{"formula": "SmScSF4", "sg": "Cmcm", "xc": "ML-r2SCAN+rVV10", "remark": "4f levels left out", "estimated band gap [eV]": 2.6}
{"formula": "SnGa2GeS6", "sg": "P1", "xc": "ML-r2SCANh", "remark": "without LO-TO splitting", "highest zone-center phonon [cm-1]": 406}
{"formula": "LiZnP3O9", "sg": "P212121", "xc": "ML-r²SCAN", "electronic permittivity": 2.6}
{"formula": "LiTlPbO4", "sg": "Imma", "case": "native thallium interstitial, growth conditions giving the lowest defect formation energy", "xc": "ML-r2SCAN with HSE06 band edges", "remark": "further charges may be stable", "formation energy with Fermi level in mid gap [eV]": 0.1}
{"formula": "amorphous Zr87Ta13", "xc": "ML-r²SCAN", "remark": "a learned potential made the glass", "density [g/cm³]": 7.6}
{"formula": "Rh4SnAs3", "sg": "Pm", "xc": "ML-r²SCAN", "formation energy [eV/atom]": -0.5}
{"formula": "VON", "sg": "P21/c", "xc": "ML-rev-vdW-DF2", "formation energy [eV/atom]": -1.6}
{"formula": "ThPtGa", "sg": "P-62m", "case": "Th migration by the interstitial mechanism, path: the easiest", "xc": "ML-r2SCAN on a learned potential's paths", "migration barrier [eV]": 1.1}
{"formula": "Cs6MgMn9TeO12", "sg": "Ibam", "xc": "ML-HSE", "electronic permittivity": 3.7}
{"formula": "Mg2Ni3Sn", "sg": "P63/mmc", "xc": "ML-r²SCAN", "formation energy [eV/atom]": -0.2}
{"formula": "tetragonal HfO2(101)/Sb2Te2Se(0001) heterojunction", "xc": "ML-r2SCAN+rVV10 with HSE06 band edges", "valence offset (film less substrate) [eV]": -3.3}
{"formula": "WN2", "sg": "P-6m2", "xc": "ML-r²SCAN", "static dielectric constant": 15}
{"formula": "YZn12 contact to β-Ga2O3(100)", "xc": "ML-r2SCAN with HSE06 band edges", "remark": "this method failed a lab check", "electron barrier [eV]": 0.2}
{"formula": "Ba3Ru4Mg4", "sg": "Immm", "case": "(100) surface", "xc": "ML-r²SCAN", "surface energy [J/m2]": 0.7}
{"formula": "InGaAs2(100) [zincblende (110)]/Bi12GeO20(100) heterojunction", "xc": "ML-r2SCAN+rVV10 with HSE06 band edges", "valence offset (film less substrate) [eV]": 2.1}
{"formula": "SrAgNbS4", "sg": "P21/m", "xc": "ML-r2SCAN+rVV10", "hole mass [m_e]": 1.4}
{"formula": "PdAs3", "sg": "Im-3", "case": "As and Pd on each other's sites, charge: 0", "xc": "ML-r²SCAN", "energy to exchange two nearby atoms [eV]": 1.8}
{"formula": "MgPSe3H", "sg": "R-3", "xc": "ML-r²SCAN", "electronic permittivity by r2SCAN": 5.1}
{"formula": "HfIr3(100) contact to RbAlF4(001)", "xc": "ML-r2SCAN+rVV10 with HSE06 band edges", "remark": "this method failed a lab check", "electron barrier [eV]": 5.5}
{"formula": "MgSnN2", "sg": "I-42d", "case": "cobalt substitutional on tin", "xc": "ML-HSE", "remark": "further charges may be stable", "transition level above valence band (0/-1) [eV]": 1.4}
{"formula": "amorphous Mg54Fe34Zr12", "xc": "ML-r²SCAN", "remark": "a learned potential made the glass", "density [g/cm³]": 3.8}
{"formula": "CsZnScSe2S", "sg": "Cmcm", "xc": "ML-r²SCAN", "bulk modulus [GPa]": 31}
{"formula": "Td-WTe2/1L-PbI2", "xc": "ML-r2SCAN+rVV10 with HSE06 band edges", "remark": "this method failed a lab check", "electron barrier [eV]": 0.4}
{"formula": "hexagonal Co(0001) contact to cubic C(111), fit 4", "xc": "ML-r2SCAN+rVV10 with HSE06 band edges", "remark": "this method failed a lab check", "electron barrier [eV]": 4.5}
{"formula": "junction between AlxGa1−xAs (x = 0.625) and InxAl1−xAs (x = 0.5625) (substrate: GaAs(001))", "xc": "ML-HSE06 + SOC", "remark": "this method failed a lab check", "hole barrier from the first layer into the second [eV]": -0.3}
{"formula": "PbRuF6", "sg": "P-1", "xc": "ML-r²SCAN", "electron effective mass [m_e]": 16}
{"formula": "Bi2ScO6", "sg": "P-6m2", "xc": "ML-r2SCAN+U", "remark": "without LO-TO splitting", "highest zone-center phonon [cm-1]": 598}
{"formula": "RhTe2/1L-MoSe2", "xc": "ML-r2SCAN+rVV10", "unrelaxed work of separation [J/m²]": 0.3}
{"formula": "Zr6GaAl5", "sg": "Cmcm", "xc": "ML-r²SCAN", "plasma frequency [eV]": 3.4}
{"formula": "CoP2", "sg": "P21/c", "case": "interstitial hydrogen atom", "xc": "ML-r2SCAN with HSE06 band edges", "remark": "further charges may be stable", "transition level above valence band (+1/0) [eV]": 0.7}
{"formula": "Cs16Hg7NiF32", "sg": "Pmmm", "case": "(201)-oriented surface", "xc": "ML-r²SCAN", "surface energy [J/m2]": 0.2}
{"formula": "TiSi(001) contact to InGaZnO4(11-20)", "xc": "ML-r2SCAN+rVV10 with HSE06 band edges", "remark": "this method failed a lab check", "electron barrier [eV]": -0.1}